Output of a DFT surrogate

[ML-r²SCAN+rVV10] hexagonal Fr₅PaS₅ (space group P6̄m2): hole mass = 2.30 m_e